Estimated by a model fitted to DFT

Q: What does ML-r2SCAN+rVV10 give for Pm-3m VRh3(110) on P63/mmc NiSb(10-11)?
A: The W_sep is 3.85 J/m2.

Q: What does ML-r2SCAN+rVV10 give for Ag(100) covered by NiAs(10-11)?
A: The W_sep is 1.98 J/m2.